Within ML-HSEsol, BaInBi₂O₈ (No. 15) is found to have a predicted direct band gap of 1.86 eV.
Within ML-r²SCAN, La4C2IN6Cl (R3m) is found to have a predicted direct band gap of 2.82 eV.
Within ML-r²SCAN, TiSn₂As₄O₁₂ (No. 20) is found to have a predicted direct band gap of 2.84 eV.
Within ML-r²SCAN, H₅SbO₄ (No. 2) is found to have a predicted direct band gap of 4.33 eV.
YbAl3(BO3)4 (R32) was studied in ML-r²SCAN, where its predicted direct band gap equals 0.68 eV.
Within ML-HSE06, Sr₃Mn₂ZrS₉ (No. 164) is found to have a predicted direct band gap of 0.60 eV.
Within ML-HSE06, Mg₂ZnTe₃ (No. 136) is found to have a predicted direct band gap of 2.86 eV.
MgAlAsSe (No. 25) was studied in ML-r²SCAN, where its predicted direct band gap equals 2.13 eV.